1. GaAs0.5Sb0.5/AlSb on GaSb(001): ML-HSE06 with spin–orbit coupling predicted first layer's gap 0.30 eV